P63/mmc V2GaC(0001) on R-3 Y6WO12(11-20) | ML-r2SCAN+rVV10 (remark: this method failed a lab check) | work of separation 1.4 J/m²
Pm-3m TmIn3(100) on I41/amd HfSiO4(100) | ML-r2SCAN+rVV10 (remark: this method failed a lab check) | work of separation 1.2 J/m²
R-3m Ti8C5(01-12) on P-42m AgIn5Se8(001) | ML-r2SCAN+rVV10 (remark: this method failed a lab check) | work of separation 2.1 J/m²
Pm-3m Cu3Au(110) on I-42d CuGaSe2(101) | ML-r2SCAN+rVV10 (remark: this method failed a lab check) | work of separation 1.5 J/m²
cubic ZnS(110)/NdSF(001) | ML-r2SCAN+rVV10 (remark: this method failed a lab check) | work of separation 0.5 J/m²
KI(110)/cubic HfO2(110) | ML-r2SCAN+rVV10 (remark: this method failed a lab check) | work of separation 0.6 J/m²
NbAs(001)/monoclinic MoO2(10-1), fit 2 | ML-r2SCAN+rVV10 (remark: this method failed a lab check) | work of separation 3.5 J/m²
tetragonal YSi2(001)/CuInSe2(110), fit 2 | ML-r2SCAN+rVV10 (remark: this method failed a lab check) | work of separation 0.9 J/m²
ZrGeO4(112)/AlInP2(112) [zincblende (110)], fit 2 | ML-r2SCAN+rVV10 (remark: this method failed a lab check) | work of separation 1.5 J/m²
YRh2(100)/Ge(110) | ML-r2SCAN+rVV10 (remark: this method failed a lab check) | work of separation 3.0 J/m²
La2O2Se(0001)/Ba3W2O9(01-12) | ML-r2SCAN+rVV10 (remark: this method failed a lab check) | work of separation 0.7 J/m²
Ru(10-11)/MgBe2N2(10-11) | ML-r2SCAN+rVV10 (remark: this method failed a lab check) | work of separation 1.7 J/m²